{"compound": "GaAs/Si0.15625Ge0.75Sn0.09375 on GaAs(110)", "method": "ML-HSE06+SOC", "predicted band gap Eg of GaAs [eV]": 1.30}